Surrogate-model predictions

With ML-predicted r2SCAN+rVV10, we obtain for Ba3SnO(100) [Pm-3m]/GaSb(100) [F-43m] (remark: this method failed a lab check: work of separation) a work of separation of 1.4 J/m². Calculations on P6222 NbGe2(0001) on R-3c InF3(0001) with ML-predicted r2SCAN+rVV10 (remark: this method failed a lab check: work of separation) yield a work of separation of 1.16 J/m². With ML-predicted r2SCAN+rVV10, we obtain for P3121 IrGe4(10-10) on P63/mmc Nb2AlC(0001) a work of separation of 4 J/m². With ML-predicted r2SCAN+rVV10, we obtain for P63/mmc Mg(0001) on C2/m Y2Si2O7(110) (remark: this method failed a lab check: work of separation) a work of separation of 0.75 J/m².